Estimated by a model fitted to DFT

{"compound": "trigonal TiTe2(0001)/fcc Cu(110) stack", "method": "surrogate r²SCAN+rVV10", "work per unit area to separate the interface into two free surfaces [J/m^2]": 1.3}
{"compound": "tetragonal MnGa(001)/tetragonal MoO2(001) stack", "method": "surrogate r²SCAN+rVV10", "work per unit area to separate the interface into two free surfaces [J/m^2]": 2.74}
{"compound": "L12 NbRh3(100)/tetragonal WSi2(001) stack", "method": "surrogate r²SCAN+rVV10", "work per unit area to separate the interface into two free surfaces [J/m^2]": 5.15}
{"compound": "TaN(11-20) [P-6m2]/rhombohedral Bi2Te3(0001) stack", "method": "surrogate r²SCAN+rVV10", "remark": "this method failed a lab check: work of separation", "work per unit area to separate the interface into two free surfaces [J/m^2]": 1.53}
{"compound": "Pna21 MgGeN2(100) on P63mc GaN(10-10)", "method": "surrogate r²SCAN+rVV10", "work per unit area to separate the interface into two free surfaces [J/m^2]": 4.04}
{"compound": "V(110)/MnP-type NiGe(111)", "method": "surrogate r²SCAN+rVV10", "remark": "this method has passed no lab check, and failed one on pairs that react", "reversible work per unit area to separate the interface into two free surfaces [J/m^2]": 4.03}
{"compound": "R-3m CuAlO2(01-12) on Pnma LaLuO3(001)", "method": "surrogate r²SCAN+rVV10", "work per unit area to separate the interface into two free surfaces [J/m^2]": 1.68}
{"compound": "Pm-3m Cu3Au(110) on P21/c SrNb2O6(010)", "method": "surrogate r²SCAN+rVV10", "remark": "this method failed a lab check: work of separation", "work per unit area to separate the interface into two free surfaces [J/m^2]": 1.02}